LaAu2AlSn [P4/nmm] | ML-r2SCAN meta-GGA | elastic shear modulus: 37 GPa
a-SiO2/a-HfO2 interface with SmO_x interlayer | ML-r2SCAN meta-GGA (remark: a learned potential made the glass; this method failed a lab check; the HfO2 is largely crystalline) | gate threshold voltage shift: -0.49 V
orthorhombic InFeS3 [Pnma], at T = 300 K | ML-r2SCAN+rVV10 | isotope-pure lattice thermal conductivity (LTC): 3 W/(m K)
tetragonal BeGa2O4 [I-42d] | ML-r2SCAN, quasi-harmonic to first order | mean linear thermal expansion coefficient at 300 K from r2SCAN: 3 ppm/K
monolayer GeSe on Pt(111) | ML-r2SCAN+rVV10 with HSE06 band edges (remark: this method failed a lab check) | n-type Schottky barrier: 1.0 eV
orthorhombic SrLaAuTeSe2 [Cmcm] | ML-HSE06 hybrid DFT | ε_inf: 7.1
PbHfO3/SrHf0.25Zr0.75O3 interface grown on Ca0.5Pb0.5HfO3(001) | an ML model of a dielectric-dependent hybrid with spin–orbit coupling (remark: this method failed a lab check) | VBO (first layer relative to the second layer): 1.3 eV
SnSSe [P3m1] | ML-r2SCAN+rVV10 | bulk modulus: 34 GPa
tetragonal LaBiV2O8 [I-4m2], Bi–V antisite pair, charge: 0 | ML-r2SCAN meta-GGA | swap energy ΔE_swap for two nearby atoms: 3.2 eV
S17Ge9Te74 glass | ML-r2SCAN+D3 (remark: a learned potential made the glass) | formation energy E_f: 0.1 eV/atom
monoclinic AgMn(SO4)2 [C2/m], interstitial Mn diffusion, ion charge: 2, path: the easiest | ML-HSE06 on a learned potential's paths | migration energy barrier: 1.0 eV
Tb0.5Hf0.5O1.07N0.46/monolayer MoSe2 interface | ML-r2SCAN with hybrid band edges (remark: a learned potential made the glass; this method failed a lab check; 4f levels left out) | CBO (insulator relative to the semiconductor): 2.4 eV
triclinic RbCaCdCl5 [P-1] | ML-r2SCAN+rVV10 | valence-band hole effective mass: 6 m0
trigonal MgAl2Sb4I8 [P-3m1] | ML-r2SCAN+rVV10 | valence-band hole effective mass: 0.8 m0
TiO2(100) (P42/mnm) on a trigonal SiO2(10-10) substrate, coincidence cell 2 | ML-r2SCAN+rVV10 with HSE06 band edges | VBO (film relative to the substrate): 1.3 eV
Ni(111) on X2 oxyorthosilicate-type Y2SiO5(001) | ML-r2SCAN+rVV10 with HSE06 band edges | n-type Schottky barrier: 3.4 eV
rhombohedral Ta6V3Ga2Ge5Au12 [R3m] | ML-r2SCAN meta-GGA | average linear thermal expansivity at T = 300 K: 9 ppm/K
Si0.69La0.18Sc0.13O1.252N0.395 glass | an ML model of a learned potential | ρ: 3.5 g/cc
Pnma TaVO5(100) on P-3m1 La2O3(01-11) | ML-r2SCAN+rVV10 (remark: this method failed a lab check) | work of separation W_sep: 0.9 J/m2
monolayer phosphorene on a ZrSiS electrode | ML-r2SCAN+rVV10 | work per unit area to rigidly separate the interface: 0.3 J/m2
Au3Cu/Si(110) Schottky contact | ML-r2SCAN meta-GGA | energy per unit interface area: 0.5 J/m2
Pd(111) on Re-terminated rhenium diboride-type ReB2(0001) | ML-r2SCAN+rVV10 (remark: this method failed a lab check) | work of separation W_sep: 5.0 J/m2
orthorhombic Zr2TiN4(010) [Pbam] | ML-r2SCAN meta-GGA | surface energy per unit area: 1.5 J/m2
Nb3Tl/HfO2 interface | ML-r2SCAN meta-GGA (remark: a learned potential made the glass; this method failed a lab check) | WF_eff: 3.9 eV